At the ML-r2SCAN meta-GGA level, CaRh3Ti [#221] shows an interband ε2 (5 eV) of 7.93.

According to ML-r2SCAN meta-GGA, MgAg6Si4 [#187] has an interband ε2 (5 eV) of 5.15.

At the ML-r2SCAN+rVV10 level, Sc3La3YS8 [#166] shows an interband ε2 (5 eV) of 5.53.

According to ML-r2SCAN meta-GGA, SrMgGe2 [#62] has an interband ε2 (5 eV) of 6.89.

According to ML-r2SCAN+rVV10, Li2MgAsSe4 [#82] has an interband ε2 (5 eV) of 4.98.

According to ML-r2SCAN meta-GGA, Ho2Al3Si2 [#12] has an interband ε2 (5 eV) of 8.6.

At the ML-r2SCAN meta-GGA level, Y5Zr2Ge4B [#3] shows an interband ε2 (5 eV) of 9.2.

According to ML-r2SCAN meta-GGA, MgAuAs2 [#166] has an interband ε2 (5 eV) of 8.6.